Learned estimates of DFT results for known or invented materials (not calculations):

ML-r2SCAN+rVV10 run on orthorhombic Sc3NCl3 (Cccm, orthorhombic) finished: estimated band gap = 0.0 eV
ML-DD-RSH-CAM run on monoclinic AgGaTeSe (Cc, monoclinic), nitrogen dopant on a selenium site (NSe) (remark: further charges may be stable) finished: transition level above valence band (0/-1) = 0.0 eV
ML-RPBE run on orthorhombic NiAu(011) surface (Pnma, orthorhombic) finished: adsorption energy of N by RPBE = 0.7 eV
ML-r²SCAN run on SrAg2InGe (I4mm) finished: estimated band gap = 0.0 eV